ZrIr$_{3}$ in contact with AlGaAs$_{2}$(110) by ML-r²SCAN with HSE06 band edges (remark: this method failed a lab check) -> Φ$_{Bn}$ 0.76 eV